formula & symmetry & theory & DOS effective mass md* of the conduction band [m₀] \\
\hline
Ge15H12F2Sn4O & P-1, triclinic & ML-r2SCAN+rVV10 & 0.85 \\
SrUTaO6 & P-31c, trigonal & ML-r2SCAN+U & 13.8 \\
Mg4Si2Ge2Sb3P5 & Cmmm, orthorhombic & ML-r²SCAN & 0.45 \\
Cs2SnPaCl8 & Pmmm & ML-r2SCAN+rVV10 & 9.1 \\
Ge12H24I2N6S3Zn & R3, rhombohedral & ML-r2SCAN+rVV10 & 1.36 \\
RbK2AsBr6 & R3 & ML-r2SCAN+rVV10 & 4.7 \\
PbSbSe(PSe4) & P-1 & ML-r²SCAN & 0.86 \\
Li3NO4 & Pbca & ML-r²SCAN & 2.25 \\